Please note that all values here are machine-learned estimates of the indicated method's results, not actual calculations or measurements. Some random noise has been added.

The surrogate DFT (r2SCAN) prediction for the segregation energy (final minus initial energy as the dopant leaves the semiconductor interior for the best interface site) of an extra vanadium atom between lattice sites at the Ge(111) face beneath a layer of Ca5Si3 (remark: an idealized interface) is -1.2 eV.
In surrogate hybrid DFT (HSE06), the binding energy (positive if they attract) (between neutral defects) associated with a pair made of a Cd substitutional on Si and a Zr substitutional on Si in zinc-blende Si0.5Ge0.5 (F-43m, long-range-ordered alloy) is about 0.88 eV.
Evaluating the interface segregation energy (lowest-energy interface site minus semiconductor bulk site) for interstitial Zn sitting between the a-Si0.7Ge0.3O2 film and the Si(001) surface (remark: an idealized interface; a learned potential made the glass) with surrogate DFT (r2SCAN) gives about -2.8 eV.
Note that the surrogate r2SCAN+rVV10 work of adhesion (energy per area to part the interface into relaxed surfaces, leaving the impurity where the energy is lower) for an interface holding Cl impurities at 4.4e14 cm⁻² between Cu(111) and MgB2(10-11) (aluminium diboride structure) (remark: this method has passed no lab check, and failed one on pairs that react) is about 0.5 J m-2.
Note that the surrogate hybrid DFT (HSE06) binding energy E_b (> 0 is attractive) for neutral defects for the Mo–O complex (Mo_i–O_Si) in Si-I is about 2.6 eV.
The surrogate hybrid DFT (HSE06) binding energy (positive if they attract) (between neutral defects) for the F–H complex (F_S–H_i) in 2H-molybdenum disulphide (P63/mmc) is about 1.11 eV.
